According to ML-r2SCAN, rhombohedral LaY₂Mg₂Cu₈Pd₉ (R3m) has a ħω_p of 3.59 eV.

At the ML-r2SCAN level, monoclinic Hf₂NbZn₃Sn₃ (C2) shows a ħω_p of 3.07 eV.